These calculated values have been blurred a little, so none is exact

Task: estimate the approximate HSE06 result for substitutional Si on the Al site and Zr substituting for Al side by side in α-Al2O3.
Answer: location of ε(+2/0) above the valence band edge 4.81 eV

Q: What does approximate HSE06 give for the nearest-neighbour pair of the Ge-on-Si substitution and one Na atom in an interstitial position in silicon?
A: The binding energy with pair and constituents neutral is 0.25 eV.

Q: What does approximate HSE06 give for C on O's site next to C on O's site in HfZrO4 (Pc) (an ordered alloy) (remark: a level of C_O–C_O may be missing)?
A: The E_B (neutral) is 4.8 eV.

Q: What does approximate HSE06 give for a nearest-neighbor pair of an O_i interstitial and Al on the Ga site in monoclinic Ga2O3 (remark: the host may rearrange around Al_Ga–O_i(+2))?
A: The charge-conserving binding energy for Al_Ga(0) + O_i(+1) + h⁺ → Al_Ga–O_i(+2) is 0.51 eV.

Task: estimate the approximate HSE06 result for interstitial vanadium diffusion in monoclinic zirconia (doubly positive, unpaired electrons: 3).
Answer: Em along [1 0 1] 2.21 eV

Q: What does approximate HSE06 give for Zn on the Al site beside a Mg atom occupying an Al site in wurtzite AlN?
A: The binding energy of the complex formed via Mg_Al(0) + Zn_Al(0) → Mg_Al–Zn_Al(0) is -0.05 eV.

Q: What does approximate HSE06 give for the F_O-Sc_Hf pair in monoclinic HfO2?
A: The transition level above valence band (0/-1) is 5.95 eV.

Task: estimate the approximate HSE06 result for Cl substituting for Se directly beside a vacant Se site in 2H-WSe2 (P63/mmc).
Answer: neutral-state association energy 0.57 eV

Q: What does approximate r2SCAN give for vacancy-assisted N on O sites (with V_O) with charge +1 in zircon, ZrSiO4 (remark: In r2SCAN a form with the empty site further from the guest, or the host further rearranged, lies up to 0.5 eV below the lowest compact form; The r2SCAN search in 96 sites also met a path whose top is at only about 1.8 eV)?
A: The migration barrier (along [1 0 0]) is 2.04 eV.

Q: What does approximate HSE06 give for one Si atom in place of a host Sb atom in the first coordination shell of the Sb monovacancy in zinc-blende GaSb (remark: Si_Sb–v_Sb can rearrange into a lower defect)?
A: The ε(+2/0) − E_V is -0.17 eV.

Q: What does approximate r2SCAN give for vacancy-mediated Re diffusion in Ir (Fm-3m) (fcc, on Ir's site, paired with a vacancy of Ir)?
A: The energy barrier for diffusion (excluding formation) (in all three dimensions) is 3.83 eV.

Task: estimate the approximate HSE06 result for Be on Ga's site next to Si on As's site in zinc-blende GaAs.
Answer: binding energy for all-neutral constituents 0.29 eV